Estimates for ideal, clean interfaces

{"formula": "orthorhombic Y4C5(010) on cubic Li2AgSb(110)", "xc": "ML-estimated r²SCAN+rVV10", "remark": "this method failed a lab check: work of separation", "interface separation energy [J m⁻²]": 1.5}
{"formula": "cubic TiRu(100) on hexagonal K3As(0001)", "xc": "ML-estimated r²SCAN+rVV10", "remark": "this method failed a lab check: work of separation", "interface separation energy [J m⁻²]": 1.3}
{"formula": "Co(0001) on Al-ended AlB2(0001) (aluminium diboride structure)", "xc": "ML-estimated r²SCAN+rVV10", "remark": "this method has passed no lab check, and failed one on pairs that react", "work of interfacial separation per unit area [J m⁻²]": 4.4}
{"formula": "rock-salt LiF(100) on orthorhombic SiSe2(010)", "xc": "ML-estimated r²SCAN+rVV10", "interface separation energy [J m⁻²]": 0.2}
{"formula": "Pa-3 PtP2(110) on I-42d CuBSe2(101)", "xc": "ML-estimated r²SCAN+rVV10", "interface separation energy [J m⁻²]": 1.5}
{"formula": "pyrite-type PdSb2(110) on WC-type ZrTe(10-11)", "xc": "ML-estimated r²SCAN+rVV10", "interface separation energy [J m⁻²]": 2.2}
{"formula": "cubic YIr2(110) on A15 Nb3Au(100)", "xc": "ML-estimated r²SCAN+rVV10", "interface separation energy [J m⁻²]": 4.9}
{"formula": "P6/mmm NdGa2(10-12) on Fm-3m ScSe(100)", "xc": "ML-estimated r²SCAN+rVV10", "interface separation energy [J m⁻²]": 1.3}
{"formula": "anti-Ruddlesden–Popper Ca4Bi2O(001) on orthorhombic Ag2SiO3(001)", "xc": "ML-estimated r²SCAN+rVV10", "interface separation energy [J m⁻²]": 1.8}
{"formula": "bcc Na(100) on antiperovskite Ti3InN(111)", "xc": "ML-estimated r²SCAN+rVV10", "interface separation energy [J m⁻²]": 1.1}
{"formula": "rhombohedral NiS(02-21) on cubic GaP(110)", "xc": "ML-estimated r²SCAN+rVV10", "remark": "this method failed a lab check: work of separation", "interface separation energy [J m⁻²]": 1}
{"formula": "P63/mmc RhTe(10-10) on Pnma LaFeO3(100)", "xc": "ML-estimated r²SCAN+rVV10", "remark": "this method failed a lab check: work of separation", "interface separation energy [J m⁻²]": 0.5}
{"formula": "Pm-3m SrZrO3(100) on R-3m RbNdSe2(10-11)", "xc": "ML-estimated r²SCAN+rVV10", "interface separation energy [J m⁻²]": 0.7}